Estimates, from a fitted model

For each compound: ML-estimated shear modulus [gigapascals]; ML-estimated average volume per atom [Å³]
La3N2 | 34.2, 22.1
CsCo4F9 | 30.3, 13.76
Ca2ScAgGe2 | 40.1, 22.9
Ni4Sb10.93Sn1.07 | 41.1, 22.4
YZr2S2 | 54, 20.3
AlCrW | 123, 14.07
Co0.3Be0.7O | 110, 8.18
K0.6Na0.4F | 21.0, 16.17
ZnP | 49.2, 17.48
C2CaO6Zn [R-3] | 43.8, 10.61
Mn0.56GaCo2.44 | 73, 11.97
Sr2TiSiO6 | 119, 11.03
Zn0.99Sr0.01SO4 | 37.5, 11.53
Ni0.59Au0.41 | 52, 13.38
BaNi(SiO3)2 [C2/c] | 46.7, 12.81
LaAlAu4 | 28.3, 19.58
La6In4Ge2Te2S9 | 24.9, 26.4
Ti2AlC0.7N0.3 | 118, 13.58
Mg2Si0.49Sn0.5Bi0.006Sb0.004 [Fm-3m] | 39.6, 23.6
Ti2AlC0.7Te0.3 | 96, 15.06
Mn(FeB)2 | 125, 8.95
HoSr0.2Ba0.8O3.15 | 59, 15.79
La5Pd3Cr [P6_3/mcm] | 15.3, 26.5
TaAu2 | 68, 16.82
CuMn2F6 | 29.9, 12.24
Ni0.24Co0.8C1.93 | 97, 8.75
potassium calcium chloride | 12.4, 28.6
Na0.3K0.7F [Fm-3m] | 19.2, 16.99
GeAg2O3 | 17.7, 14.25
InRuF6 | 19.8, 13.67
ZnFeAu2 | 31.4, 15.23
RbZnBr3 | 6.6, 32.6